These notes report only estimates from a machine-learned model of what the named methods would give, not calculations or measurements. Some random noise has been added.

Within the estimated r2SCAN approximation, the segregation energy (final minus initial energy as the dopant leaves the semiconductor interior for the best interface site) for C substituting for Si where calcium (fcc) meets silicon (111) (remark: an idealized interface) takes the value -0.3 eV.
The estimated r2SCAN+rVV10 work of separation for an interface holding Cl at a dose of 1.0e15 cm^-2 between lithium (110) and hafnium carbide (110) (remark: this method has passed no lab check, and failed one on pairs that react) is 2.42 J m-2.
Evaluating the total binding energy for a vacancy decorated with three Se on adjacent substitutional sites in diamond-cubic germanium (Fd3̄m, cubic) (remark: all defects neutral) with estimated HSE06 gives 6.9 eV.
For an interstitial Mn atom at the amorphous titanium dioxide/silicon (100) interface (remark: an idealized interface; a learned potential made the glass), the interfacial segregation energy at the estimated r2SCAN level of theory is about 0.0 eV.
We report the estimated HSE06 interstitial trapping energy (energy before capture minus energy after, neutral charge states throughout) for a monovacancy with four S substituted in its first shell in Si-I with an extra Ru atom between lattice sites attached as 1.2 eV.
Within estimated HSE06, the pairing energy for neutral pair from neutral constituents (energy released on pairing) for a pair made of vanadium in an interstitial position and Ga on the Si site in 4H-silicon carbide comes to 3.16 eV.
In the case of interstitial Ru next to interstitial vanadium in diamond-cubic Ge (Fd-3m), the pair binding energy (neutral defects, positive if bound) from estimated HSE06 is 1.4 eV.
In this work, the segregation energy (energy change on moving the dopant from inside the semiconductor to its most stable interface site) for an interface between Y5Ge3 (Mn5Si3 type) and silicon (111) containing the Nb_i defect (remark: an idealized interface) at the estimated r2SCAN level is -1.0 eV.
The entry for a complex of the Mn interstitial and substitutional Se on the C site in 3C-SiC (F-43m) records the estimated HSE06 binding energy (positive if they attract) (between neutral defects) as 0.10 eV.
Evaluating the binding energy (cost of moving the two defects far apart, all species neutral) for 1L-MoS2 with Pt at a site normally held by Mo sitting right next to a single S vacancy with estimated HSE06 gives about 2.4 eV.
